Q: What does ML-r2SCAN+rVV10 give for the Ru (0001)–K2NiF4-type Sr2TiO4 (001) interface (remark: this method failed a lab check)?
A: The W_sep is 1.0 J/m².

Task: estimate the ML-r2SCAN+rVV10 result for the Na (110)–orthorhombic perovskite-type LaInO3 (010) interface (remark: this method failed a lab check).
Answer: W_sep 2.0 J/m²

Task: estimate the ML-r2SCAN+rVV10 result for Cu(111) on BeO(11−20) (wurtzite structure) (remark: this method failed a lab check).
Answer: W_sep 0.6 J/m²

Task: estimate the ML-r2SCAN+rVV10 result for the Ta (110)–TaN-terminated TaN (0001) (ε-TaN type) interface (remark: this method failed a lab check).
Answer: W_sep 4.7 J/m²

Task: estimate the ML-r2SCAN+rVV10 result for the Au (111)–thortveitite-type Y2Si2O7 (110) interface (remark: this method failed a lab check).
Answer: W_sep 0.7 J/m²

Q: What does ML-r2SCAN+rVV10 give for the Y (0001)–C40-type TaSi2 (10−11) interface (remark: this method failed a lab check)?
A: The W_sep is 3.3 J/m².

Task: estimate the ML-r2SCAN+rVV10 result for the CuAu (101)–Pd-terminated delafossite-type PdCoO2 (0001) interface (remark: this method failed a lab check).
Answer: W_sep 3.7 J/m²

Task: estimate the ML-r2SCAN+rVV10 result for the Ga (010)–delafossite-type PtCoO2 (01−12) interface (remark: this method failed a lab check).
Answer: W_sep 2.1 J/m²

Q: What does ML-r2SCAN+rVV10 give for Ce(001) on Ta2Si(101) (CuAl2 structure) (remark: this method failed a lab check)?
A: The W_sep is 3.4 J/m².

Task: estimate the ML-r2SCAN+rVV10 result for Ni(111) on NiSi2(111) (fluorite structure) (remark: this method failed a lab check).
Answer: W_sep 3.7 J/m²

Q: What does ML-r2SCAN+rVV10 give for Pt(111) on VB(101) (CrB structure) (remark: this method failed a lab check)?
A: The W_sep is 4.6 J/m².

Task: estimate the ML-r2SCAN+rVV10 result for the Mg (0001)–rock salt-type VN (001) interface (remark: this method failed a lab check).
Answer: W_sep 1.3 J/m²

Q: What does ML-r2SCAN+rVV10 give for Co(0001) on SrF2(111) (fluorite structure) (remark: this method failed a lab check)?
A: The W_sep is 0.5 J/m².

Task: estimate the ML-r2SCAN+rVV10 result for the Cr (110)–Ti-terminated 211 MAX-type Ti2SnC (0001) interface (remark: this method failed a lab check).
Answer: W_sep 4.4 J/m²

Q: What does ML-r2SCAN+rVV10 give for the Be (0001)–rock salt-type VC (110) interface (remark: this method failed a lab check)?
A: The W_sep is 4.0 J/m².

Task: estimate the ML-r2SCAN+rVV10 result for the Pb (111)–rock salt-type LiCl (001) interface (remark: this method failed a lab check).
Answer: W_sep 0.2 J/m²